Estimates, from a fitted model

For each compound: ML-estimated volume per atom [Å³]; ML-estimated characteristic Debye temperature [K]; ML-estimated highest zone-centre phonon frequency [meV]
Ni₂ZnF₆ | 11.16, 449, 67
K₃AsF₆ | 17.62, 235, 73
PrFeB₄ | 10.52, 668, 110
YGePt | 19.09, 284, 29
RbCuCoF₅ | 14.45, 293, 71
CsK₆C₃NO₄ | 21.2, 236, 210
Pr3Si2ClO8 [C2/c] | 14.29, 416, 130
EuHf₆N₉ | 12.25, 432, 93
K₂Ni₃P₄O₁₂F₄ [P2₁/c, no. 14] | 12.89, 449, 140
K2NiH6C4N4O3 | 12.87, 291, 360
RbCd₂LaCl₂O₃ | 20.5, 230, 70
H₅SC₃Cl₄Se₃ | 17.89, 182, 340
H₇AsRhC₂O₅F | 10.19, 275, 380
NaCdB₃O₆ | 11.22, 409, 190
TbYGa₂O₈ | 12.15, 462, 100
Ag₅LuO₄ | 15.33, 200, 67